Estimated by a model fitted to DFT

{"formula": "YN (100)/cubic ZnS (100) interface", "xc": "ML-r²SCAN+rVV10", "work per unit area to separate the interface into two free surfaces [J m⁻²]": 1.15}
{"formula": "P21/m Nb2Se3(10-1) on Fm-3m Co2MnGa(110)", "xc": "ML-r²SCAN+rVV10", "work per unit area to separate the interface into two free surfaces [J m⁻²]": 1.41}
{"formula": "CuS2 (110)/BaMgF4 (010) interface", "xc": "ML-r²SCAN+rVV10", "remark": "this method failed a lab check: work of separation", "work per unit area to separate the interface into two free surfaces [J m⁻²]": 0.32}
{"formula": "NdB6 (111)/Ca (111) interface", "xc": "ML-r²SCAN+rVV10", "work per unit area to separate the interface into two free surfaces [J m⁻²]": 1.5}
{"formula": "α-W (111)/B6O (10-11) interface", "xc": "ML-r²SCAN+rVV10", "remark": "this method failed a lab check: work of separation", "work per unit area to separate the interface into two free surfaces [J m⁻²]": 3.56}
{"formula": "Ti3O (0001)/Nb3B2 (110) interface", "xc": "ML-r²SCAN+rVV10", "work per unit area to separate the interface into two free surfaces [J m⁻²]": 5.84}
{"formula": "I41/amd Sn(101) on Pnnm RuAs2(010)", "xc": "ML-r²SCAN+rVV10", "remark": "this method failed a lab check: work of separation", "work per unit area to separate the interface into two free surfaces [J m⁻²]": 1.44}
{"formula": "RuAl (111)/LiPb (10-11) interface", "xc": "ML-r²SCAN+rVV10", "work per unit area to separate the interface into two free surfaces [J m⁻²]": 2.94}
{"formula": "SnSb2Te4 (0001)/Sr3GaN3 (0001) interface", "xc": "ML-r²SCAN+rVV10", "work per unit area to separate the interface into two free surfaces [J m⁻²]": 0.6}
{"formula": "I-43m Pd16S7(110) on I41/amd Mo2N(001)", "xc": "ML-r²SCAN+rVV10", "work per unit area to separate the interface into two free surfaces [J m⁻²]": 2.91}
{"formula": "Rh (111)/CdZnTe2 (100) [zincblende (110)] interface", "xc": "ML-r²SCAN+rVV10", "remark": "this method failed a lab check: work of separation", "work per unit area to separate the interface into two free surfaces [J m⁻²]": 1.65}
{"formula": "Ca2SnO4 (010)/GaSe (0001) [P63/mmc] interface", "xc": "ML-r²SCAN+rVV10", "work per unit area to separate the interface into two free surfaces [J m⁻²]": 0.38}
{"formula": "Co2MnSi (111)/PrSF (001) interface", "xc": "ML-r²SCAN+rVV10", "remark": "this method failed a lab check: work of separation", "work per unit area to separate the interface into two free surfaces [J m⁻²]": 1.95}
{"formula": "film of Ba (110) on TaN (110) (rock salt type)", "xc": "ML-r²SCAN+rVV10", "remark": "this method has passed no lab check, and failed one on pairs that react", "reversible work per unit area to separate the interface into two free surfaces [J m⁻²]": 2.46}
{"formula": "BaTe2 (101)/SrY2O4 (100) interface", "xc": "ML-r²SCAN+rVV10", "work per unit area to separate the interface into two free surfaces [J m⁻²]": 0.91}
{"formula": "LaRh2 (111)/Re (10-11) interface", "xc": "ML-r²SCAN+rVV10", "work per unit area to separate the interface into two free surfaces [J m⁻²]": 3.62}